Note: every value here is a machine-learned estimate of the named method's result; none was calculated or measured. Some random noise has been added.

With ML-predicted r2SCAN, the relaxed work of separation for an overlayer of Ag(111) on RuO2(110) (rutile structure) with 6.8 atoms of Ti per square nanometre at the buried interface (remark: not checked against measurements) is about 0.61 J/m2.
For reference, the ML-predicted HSE06 total vacancy-dopant binding energy for a vacancy whose nearest neighbours include one C and two Se in Ge (remark: all defects neutral) is 4.9 eV.
Evaluating the attachment energy (one extra neutral interstitial joining a neutral cluster, positive if bound) for the vacancy-centred BiV cluster in germanium after capturing interstitial Ta with ML-predicted HSE06 gives 2.84 eV.
As for an interface between NiGa (CsCl type) and SiGe(001) containing As substituting for Si (remark: an idealized interface), the energy of segregation (dopant at the optimal interface site minus dopant in the semiconductor) with ML-predicted r2SCAN comes out at -0.8 eV.
For the LaSi2/SiGe(110) heterointerface hosting a single Ti interstitial (remark: an idealized interface), the ML-predicted r2SCAN dopant segregation energy (best interface site relative to the semiconductor interior, negative if the interface is preferred) is -1.5 eV.
In ML-predicted HSE06, the pair dissociation energy (energy needed to split the neutral pair into isolated neutral defects) associated with the 1NN complex of the P-on-Si substitution with Pt substituting for Si in SiGe, ordered as zinc blende (the real alloy is random) is 1.5 eV.
Applied to a defect pair in SiGe (F-43m) with Sr on the Si sublattice next to Ni on the Ge sublattice, ML-predicted HSE06 gives the pair binding energy (energy of the isolated neutral defects minus that of the neutral pair) as 1.83 eV.
The ML-predicted r2SCAN result for the minimum segregation energy (interface minus semiconductor interior, at the most favourable site) of an interstitial Mo atom at the buried interface of amorphous La2O3-covered Ge(001) (remark: an idealized interface; a learned potential made the glass) is -1.4 eV.
This section concerns substitutional Mn on the Zr site and the V_Zr defect on neighbouring sites in ZrO2 (P21/c), whose pair binding energy (neutral charge states, negative if unbound) in ML-predicted HSE06 is 1.3 eV.
In ML-predicted r2SCAN, the relaxed work of separation associated with the Ga(010)/Sr-ended SrVO3(001) (cubic perovskite structure) stack with 6.9e14 C atoms per square centimetre between the layers (remark: not checked against measurements) is about 0.63 J/m².
With exchange and correlation described by ML-predicted r2SCAN+rVV10, the relaxed separation work for NiAl(110) bonded to C40-type VSi2(11-21) with 8.6e14 Si atoms per square centimetre in between (remark: this method has passed no lab check, and failed one on pairs that react) is 2.2 J/m2.
Density functional theory with ML-predicted r2SCAN puts the segregation energy (minimum dopant energy over interface sites minus its energy within the semiconductor) for the Mo (bcc)/Ge(110) heterointerface hosting one Zn atom in place of a host Ge atom (remark: an idealized interface) at about -1.2 eV.
Checked the ML-predicted r2SCAN interfacial dopant segregation energy for an interface between In and Ge(110) containing interstitial Fe (remark: an idealized interface) and got -2.02 eV.
ML-predicted HSE06 pairing energy (isolated neutral defects minus neutral pair, positive if bound) for a complex of a single Hf atom replacing Si and substitutional P on the Si site at nearest-neighbour separation in Si: 0.65 eV.
With exchange and correlation described by ML-predicted HSE06, the neutral-pair binding energy (positive when the pair is more stable than its separate neutral parts) for the W-on-N substitution adjacent to interstitial Ti in orthorhombic Si2N2O is 3.9 eV.
Applied to the SnV complex in Ge after capturing interstitial Zn (remark: all defects neutral), ML-predicted HSE06 gives the interstitial trapping energy as 4.04 eV.
For CuPd(110) bonded to RuO2(100) (rutile structure) with Cr at 2/3 monolayer coverage in between (remark: this method has passed no lab check, and failed one on pairs that react), the relaxed work of separation (impurity left on the energetically preferred surface) at the ML-predicted r2SCAN+rVV10 level of theory is about 2.7 J/m2.
